Machine-learning estimates, not calculations

According to ML-r2SCAN+rVV10, orthorhombic Ag<sub>3</sub>PS<sub>4</sub>(100) on a cubic Li<sub>2</sub>AgSb(110) substrate has a work of interfacial separation of 1 J m⁻².